Estimated by a model fitted to DFT

ML-r2SCAN+rVV10 run on Co (0001) on LaAlO3 (11−20) (remark: this method failed a lab check: a work of adhesion's change between two substrates) finished: work of separation = 1.4 J m-2
ML-r2SCAN+rVV10 run on Fm-3m SnTe(100) on I-4 ZnIn2Te4(001) finished: work of separation = 0.6 J m-2